Properties predicted by machine learning for materials that may not exist.

[ML-HSE06] TlInGeSe3 in No. 12: estimated band-gap energy = 0.93 eV
[ML-r²SCAN] Sr3Lu4Sc6Mn2O20 in No. 14: direction-averaged coefficient of linear thermal expansion (CLTE) at room temperature = 9.5 10⁻⁶/K
[ML-r²SCAN] AlSb(001)/AuCu interface: interfacial energy γ = 0.36 J/m2
[ML-r²SCAN] CoNi3Al6 in No. 164: estimated band-gap energy = 0.00 eV
[ML-r²SCAN] glassy B92N8 (2.383 g/cm3) (remark: a learned potential made the glass): static dielectric constant ε_0 = 15.9
[ML-r²SCAN] CoMgSb3 in No. 107: estimated band-gap energy = 0.00 eV
[ML-r²SCAN] NiSrTiO4 in No. 11, at 300 K: isotopically pure lattice thermal conductivity = 4.1 W/(m K)
[ML-r²SCAN] NHfIn in P4/nmm: estimated band-gap energy = 0.00 eV
[ML-r²SCAN] glassy (Ta2O5)0.757(Sc2O3)0.112(MgO)0.131 (remark: a learned potential made the glass): static dielectric constant ε_0 = 18.4
[ML-r²SCAN] Br in Al at 450 K: GB segregation free energy = -1.65 eV
[ML-r²SCAN] Cs4HgGa12As6P4 in No. 148: isotopically pure average lattice thermal conductivity at room temperature (r2SCAN, BTE) = 1.81 W/(m K)
[ML-r2SCAN+rVV10] glassy Si0.82Ca0.18O0.835N0.656 (remark: a learned potential made the glass): Young's modulus of elasticity = 126 GPa
[ML-r²SCAN] Ag2InAlTe4 in No. 121, (102) surface plane: valence band maximum below the vacuum level = 5.35 eV
[an ML model of a dielectric-dependent hybrid + SOC] SrSn0.25Ti0.75O3/K0.5Ag0.5NbO3 on SrTiO3(001) (remark: this method failed a lab check): CBO (K0.5Ag0.5NbO3 relative to SrSn0.25Ti0.75O3) = -0.66 eV
[ML-r2SCAN+rVV10] glassy Sb21P15Te42Se22 (remark: a learned potential made the glass): ΔE_f = 0.01 eV atom⁻¹
[ML-DD-RSH-CAM] SnC in No. 216, Sn-on-C antisite defect (remark: further charges may be stable): (1+/0) level relative to the valence band maximum = 0.50 eV
[ML-r²SCAN] amorphous SiO2/HfO2 stack with a layer of samarium oxide (remark: a learned potential made the glass; this method failed a lab check; the HfO2 is largely crystalline): gate threshold voltage shift = -0.492 V
[ML-r²SCAN] amorphous SiO2/HfO2 with a mixed-oxide dipole layer (75% Y, 25% Lu) (remark: a learned potential made the glass; this method failed a lab check; the HfO2 is largely crystalline): gate threshold voltage shift = -0.348 V
[ML-r²SCAN] CaFe31 in No. 111: plasma frequency ω_p = 3.80 eV
[ML-r²SCAN] Sc6Ga11PSe14O14 in No. 2: estimated band-gap energy = 1.49 eV
[ML-r²SCAN] glassy (In2O3)0.43(Al2O3)0.41(Ga2O3)0.16 (remark: a learned potential made the glass): static dielectric constant ε_0 = 12.1
[an ML model of a dielectric-dependent hybrid + SOC] junction between β-AlGaO3 and β-Al0.25In0.25Ga1.5O3, strained to β-Al0.25In0.25Ga1.5O3 (001) (remark: this method failed a lab check): VBO (β-AlGaO3 relative to β-Al0.25In0.25Ga1.5O3) = -0.09 eV
[ML-r²SCAN] SrCr electrode on HfO2, with 7 interfacial O atoms per nm² (remark: a learned potential made the glass; this method failed a lab check): metal gate effective work function = 3.36 eV
[ML-r²SCAN] NiGe in No. 62, neutral vacant Ni site, Ni-rich: energy of formation = 1.34 eV